Estimates, from a fitted model

# ML-estimated thermal conductivity κ [W/(m K)]; ML-estimated formation enthalpy [eV/atom]
Li₀.₀₈CoAg₀.₉₂O₂.₀₆ (P6₃/mmc, #194) 8.1 -0.98
Ba₂SnF₈ 1.68 -3.58
Hf2Te3 4.51 -0.95
KSrAsO₄ 2.12 -2.42
Rb₄PbCl₆ (R-3c, #167) 0.463 -1.93
In₇Cu₃Pd₁₆Se₈ 9.8 -0.50
Ca₂.₇₅₈Ni₀.₂Mn₀.₀₀₃Fe₀.₀₉₉Al₁.₉₄Si₃O₁₂ 6.4 -3.34
LiInS₁.₉O₀.₁ 4.28 -1.12